crystal, functional, remark, electron injection barrier [eV]
ZrIr2 in contact with c-BN(001), ML-r2SCAN with HSE06 band edges, this method failed a lab check, 3.70